## bilayer ThTe3
ML-r2SCAN+rVV10 results
remark: this method failed a lab check
work of separation: 0.294 J/m²

## bilayer Li2Pt(OH)6
ML-r2SCAN+rVV10 results
remark: this method failed a lab check
work of separation: 0.720 J/m²

## bilayer PtAsS
ML-r2SCAN+rVV10 results
remark: this method failed a lab check
work of separation: 0.454 J/m²

## bilayer CaHCl
ML-r2SCAN+rVV10 results
remark: this method failed a lab check
work of separation: 0.363 J/m²

## bilayer V2CSe2
ML-r2SCAN+rVV10 results
remark: this method failed a lab check
work of separation: 0.389 J/m²

## bilayer MoCoTeO6
ML-r2SCAN+rVV10 results
remark: this method failed a lab check
work of separation: 0.543 J/m²

## bilayer ZrTeS
ML-r2SCAN+rVV10 results
remark: this method failed a lab check
work of separation: 0.283 J/m²

## bilayer WAg2Se4
ML-r2SCAN+rVV10 results
remark: this method failed a lab check
work of separation: 0.280 J/m²

## bilayer LiNH3Br
ML-r2SCAN+rVV10 results
remark: this method failed a lab check
work of separation: 0.303 J/m²

## bilayer CdPtGe4
ML-r2SCAN+rVV10 results
remark: this method failed a lab check
work of separation: 0.448 J/m²

## bilayer Ag2SO3
ML-r2SCAN+rVV10 results
remark: this method failed a lab check
work of separation: 0.400 J/m²

## bilayer NbRhTe4
ML-r2SCAN+rVV10 results
remark: this method failed a lab check
work of separation: 0.367 J/m²

## bilayer PdS
ML-r2SCAN+rVV10 results
remark: this method failed a lab check
work of separation: 0.496 J/m²

## bilayer AgC2S2O6F6
ML-r2SCAN+rVV10 results
remark: this method failed a lab check
work of separation: 0.157 J/m²

## bilayer ZnTeO3(H2O)
ML-r2SCAN+rVV10 results
remark: this method failed a lab check
work of separation: 0.382 J/m²

## bilayer BiOI
ML-r2SCAN+rVV10 results
remark: this method failed a lab check
work of separation: 0.270 J/m²

## bilayer BiTe
ML-r2SCAN+rVV10 results
remark: this method failed a lab check
work of separation: 0.330 J/m²

## bilayer KC3H3O3
ML-r2SCAN+rVV10 results
remark: this method failed a lab check
work of separation: 0.223 J/m²

## bilayer SnPO3F
ML-r2SCAN+rVV10 results
remark: this method failed a lab check
work of separation: 0.312 J/m²

## bilayer Na2Pd(OH)6
ML-r2SCAN+rVV10 results
remark: this method failed a lab check
work of separation: 0.602 J/m²

## bilayer InO(OH)
ML-r2SCAN+rVV10 results
remark: this method failed a lab check
work of separation: 0.686 J/m²

## bilayer In2S5
ML-r2SCAN+rVV10 results
remark: this method failed a lab check
work of separation: 0.380 J/m²

## bilayer MnSe2
ML-r2SCAN+rVV10 results
remark: this method failed a lab check
work of separation: 0.316 J/m²

## bilayer HfRhTe4
ML-r2SCAN+rVV10 results
remark: this method failed a lab check
work of separation: 0.392 J/m²

## bilayer GaOCl
ML-r2SCAN+rVV10 results
remark: this method failed a lab check
work of separation: 0.213 J/m²

## bilayer TaOsS4
ML-r2SCAN+rVV10 results
remark: this method failed a lab check
work of separation: 0.362 J/m²

## bilayer SrBr2
ML-r2SCAN+rVV10 results
remark: this method failed a lab check
work of separation: 0.219 J/m²

## bilayer PtTeSe4
ML-r2SCAN+rVV10 results
remark: this method failed a lab check
work of separation: 0.326 J/m²

## bilayer Nb2CuS4
ML-r2SCAN+rVV10 results
remark: this method failed a lab check
work of separation: 0.404 J/m²

## P bilayer
ML-r2SCAN+rVV10 results
remark: this method failed a lab check
work of separation: 0.374 J/m²

## bilayer BiSeCl
ML-r2SCAN+rVV10 results
remark: this method failed a lab check
work of separation: 0.247 J/m²

## bilayer Mg2Al2Se5
ML-r2SCAN+rVV10 results
remark: this method failed a lab check
work of separation: 0.239 J/m²